Machine-learning estimates, not calculations

According to ML-predicted r²SCAN+rVV10, the tetragonal TiSb$_2$(110)/orthorhombic Si$_2$CN$_4$(100) interface (remark: this method failed a lab check: work of separation) has a work of separation per unit area of 1.05 J/m².
According to ML-predicted r²SCAN+rVV10, the orthorhombic PtSi(011)/hexagonal InN(10$\bar{1}$0) interface (remark: this method failed a lab check: work of separation) has a work of separation per unit area of 2.96 J/m².